Estimates, from a fitted model

# ML-estimated band gap [eV]; ML-estimated coefficient of thermal conductivity [W/(m K)]; ML-estimated melting point T_m [kelvins]
Cs$_2$Cu$_4$Gd$_4$S$_9$ 2.00 0.94 1479
Cu$_2$ZnSn$_{0.72}$Si$_{0.28}$S$_4$ 1.75 2.68 1287
Mn$_{0.7}$Cr$_{0.3}$BiO$_3$ 1.30 1.63 1389
Ba$_2$Br$_2$CN$_2$ 4.38 1.77 1117
Cs2PbBeBr6 3.58 0.299 782
Al$_2$GeO$_5$ 7.10 8.5 1983
cubic Ca$_3$As$_2$ (calcium arsenide) (Ia-3, no. 206) 1.47 3.13 1792
Si0.9Ge0.1S2 3.59 3.93 1196